This document contains no calculations or measurements, only machine-learned estimates of what each named method would give. Some random noise has been added.

Going by estimated hybrid DFT (HSE06), the pairing energy (positive = bound) for neutral defects for F on O's site next to interstitial Ni in ceria (CeO2) (Fm-3m) should be 0.5 eV.
As for the centre in 1L MoSe₂ resulting from the capture of one chromium atom adsorbed on the sheet by the Mo monovacancy (remark: all defects neutral), the pairwise binding energy with estimated hybrid DFT (HSE06) comes out at 5.5 eV.
Estimated binding energy (positive if they attract) (between neutral defects) for a vacancy of O next to Pd on Hf's site in HfO2 (Pca21) (estimated hybrid DFT (HSE06)): 4.57 eV.
Within the estimated hybrid DFT (HSE06) approximation, the binding energy of the complex (neutral pair from neutral constituents, energy released on pairing) for Sb incorporated on the O sublattice paired with a missing O atom in sinoite (Si2N2O) takes the value 2.4 eV.
Modelling a defect pair of a Sr-for-Zn substitution and an Au interstitial in wurtzite ZnO with estimated hybrid DFT (HSE06), one finds that the E_bind (neutral pair from neutral constituents, isolated defects minus complex) is 0.3 eV.
For the association energy (positive = bound) for neutral pair from neutral constituents of the niobium–silver complex (Nb_i–Ag_i) in wurtzite BeO, estimated hybrid DFT (HSE06) yields about 0.4 eV.
In estimated hybrid DFT (HSE06), the association energy (isolated defects minus complex) for neutral defects associated with the Re<sub>Mg</sub>-Br<sub>O</sub> complex in MgO (Fm-3m) is about 1.6 eV.
The estimated hybrid DFT (HSE06) number for the E_bind (positive = bound) for neutral pair from neutral constituents of Co_i–Ti_Mo in molybdenite (MoS2) (#194) is 1.4 eV.
According to estimated hybrid DFT (HSE06), the binding energy for neutral defects (energy cost of separating the pair) for the (Bi(S)–N(S)) defect complex in zinc-blende ZnS equals 1.2 eV.
When a single fluorine atom replacing Se immediately neighbouring strontium substituting for Mo in 1L MoSe₂ is treated with estimated hybrid DFT (HSE06), the neutral binding energy (referenced to the two isolated neutral defects, positive if pairing is favoured) is 2.5 eV.
With the estimated hybrid DFT (HSE06) functional, the binding energy (positive if they attract) (between neutral defects) for a Zn substitutional on Ga neighboring a Bi substitutional on P (ZnGa–BiP) in GaP works out to about 0.24 eV.
The predicted pairing energy (positive if bound) for neutral pair from neutral constituents for a niobium–titanium defect pair (Nb_i–Ti_i) in monoclinic ZrO2, using estimated hybrid DFT (HSE06), is 0.2 eV.
